Estimates from a network trained on simulations for possibly hypothetical materials (not simulated directly).

Cs14In3TeCl21 (P3m1) / ML-r2SCAN+rVV10 shifted to the HSE06 gap / Abbe number (νd) 27
Rb3LiF4 (R-3c) / ML-r2SCAN shifted to the HSE06 gap / Abbe number (νd) 96
GaAlS3 (P6_1) / ML-r2SCAN+rVV10 with independent particles and HSE06's gap / Abbe number (νd) 20
Al2ZrO5 (Pbam) / ML-r2SCAN shifted to the HSE06 gap / Abbe number (νd) 49
RbLaSiO4 (Pnma) / ML-r2SCAN shifted to the HSE06 gap / Abbe number (νd) 54
AlNb8B7O32 (I-42m) / ML-r2SCAN shifted to the HSE06 gap / Abbe number (νd) 24
C12H13F3O2S (P-1) / ML-r2SCAN+rVV10 shifted to the HSE06 gap / Abbe number (νd) 31
RbLi2TlBr6 (R-3) / ML-r2SCAN+rVV10 shifted to the HSE06 gap / Abbe number (νd) 10
Cs2LiTaS4 (P-1) / ML-r2SCAN+rVV10 shifted to the HSE06 gap / Abbe number (νd) 16
Bi2O(SeO3)2 (Pba2) / ML-r2SCAN+rVV10 shifted to the HSE06 gap / Abbe number (νd) 25
Ga2HfO5 (Cc) / ML-r2SCAN shifted to the HSE06 gap / Abbe number (νd) 45
AgTlB2Cl8 (R-3) / ML-r2SCAN shifted to the HSE06 gap + spin-orbit coupling / Abbe number (νd) 39
K7Li3NpCo3F24 (P-1) / ML-r2SCAN shifted to the HSE06 gap / Abbe number (νd) 39
C16H13Sb3Se2 (P21) / ML-r2SCAN+rVV10 shifted to the HSE06 gap / Abbe number (νd) 9
rubidium uranate (I4/mmm) / ML-r2SCAN shifted to the HSE06 gap / Abbe number (νd) 28
BaPt(AsO4)2 (C2/m) / ML-r2SCAN shifted to the HSE06 gap / Abbe number (νd) 29